Surrogate-model predictions

[ML-estimated HSE06 hybrid DFT] diamond cubic elemental silicon (space group Fd-3m), defect pair of Co at an interstitial site and C at an interstitial site (remark: shallow levels aren't counted): (-1/0) charge transition level below the CBM = 0.27 eV
[ML-predicted HSE06 hybrid DFT] 4H-carborundum, defect pair of Fe at an interstitial site and a F substitutional on C: E_bind ((F(C)-Fe(i))[0] from F(C)[0] + Fe(i)[0], energy cost of separating the pair) = 1.96 eV
[surrogate HSE06 hybrid DFT] alpha-Al2O3 (space group R-3c), Te on O's site next to interstitial Cl (remark: shallow levels aren't counted): (+3/+4) charge transition level above the VBM = 0.23 eV
[surrogate HSE06 hybrid DFT] hexagonal lanthanum(III) oxide (space group P-3m1), defect pair of an Y substitutional on La and a Ga substitutional on La (remark: shallow levels aren't counted): (-2/0) charge transition level above the VBM = 4.37 eV
[ML-estimated HSE06 hybrid DFT] polar orthorhombic hafnium dioxide (space group Pca21), defect pair of the Hf vacancy and a Sn substitutional on Hf (remark: shallow levels aren't counted): (-2/-1) charge transition level above the VBM = 1.84 eV
[ML-predicted HSE06 hybrid DFT] wurtzite gallium(III) nitride, defect pair of an In substitutional on Ga and a Hf substitutional on Ga: E_bind ((Hf(Ga)-In(Ga))[+1] from Hf(Ga)[+1] + In(Ga)[0], energy cost of separating the pair) = 0.02 eV
[ML-estimated HSE06 hybrid DFT] zinc-blende boron nitride, defect pair of Mn at an interstitial site and the N vacancy: E_bind ((V(N)-Mn(i))[0] from V(N)[0] + Mn(i)[0], energy cost of separating the pair) = 4.73 eV
[ML-predicted HSE06 hybrid DFT] α-quartz silicon dioxide (space group P3221), defect pair of F at an interstitial site and a Zn substitutional on Si (remark: shallow levels aren't counted): (-3/-2) charge transition level above the VBM = 4.24 eV
[estimated HSE06 hybrid DFT] beta-gallia (space group C2/m), defect pair of Cl at an interstitial site and a Cd substitutional on Ga: E_bind ((Cd(Ga)-Cl(i))[0] from Cd(Ga)[-1] + Cl(i)[+1], energy cost of separating the pair) = 0.79 eV
[surrogate HSE06 hybrid DFT] bixbyite indium sesquioxide, defect pair of a Ga substitutional on In and an Ag substitutional on In: E_bind ((Ag(In)-Ga(In))[-1] from Ag(In)[-1] + Ga(In)[0], energy cost of separating the pair) = 0.24 eV
[ML-predicted r2SCAN meta-GGA] zinc-blende indium(III) phosphide (space group F-43m), Se diffusing interstitially, net charge 0: migration barrier = 0.94 eV
[estimated HSE06 hybrid DFT] zinc-blende GaAs (space group F-43m), vacancy of Ga next to interstitial K: E_bind (neutral pair from neutral constituents, energy cost of separating the pair) = 1.84 eV